Calculated results with some random noise added

approximate r2SCAN predicts that Ga_i, q = +3 in SiC [P63mc] (4H) has a migration barrier (within the (0 0 1) plane) of 1.75 eV.

approximate r2SCAN predicts that Co atom at an interstitial site in the +1 charge state in Si (diamond-cubic, unpaired electrons: 2) has a migration barrier (in all three dimensions) of 0.43 eV.

approximate HSE06 gives Ru_int in the 0 charge state in ZnSe (zinc-blende, unpaired electrons: 2) a migration enthalpy (in all three dimensions) of 0.49 eV.

approximate HSE06 gives As_P–V_P pair in charge state +1 in InP (zinc-blende) a migration barrier (in all three dimensions) of 2.7 eV.

approximate HSE06 gives P_i, q = -1 in wurtzite AlN a diffusion barrier (in all three dimensions) of 0.8 eV.

approximate r2SCAN predicts that Mg migration by the interstitial mechanism in YF3 [Pnma] (orthorhombic, charge +2) has a migration barrier (along [0 1 0]) of 1.71 eV.

approximate r2SCAN gives Ta interstitial [+5] in rhombohedral LaAlO3 (remark: In r2SCAN a form with the displaced host atom further from the guest, or the host further rearranged, lies up to 0.7 eV below the lowest compact form) an energy barrier for diffusion (excluding formation) (in all three dimensions) of 3.92 eV.

approximate r2SCAN gives Pd migration by the interstitial mechanism in BN [F-43m] (zinc-blende, charge +2, unpaired electrons: 2) (remark: If the spin changes on the way, to 0 unpaired electrons, the barrier in r2SCAN could be as low as 2.29 eV; In HSE06 the form with 0 unpaired electrons is 0.10 eV lower, and its own barrier is 2.36 eV) a migration energy (in all three dimensions) of 2.14 eV.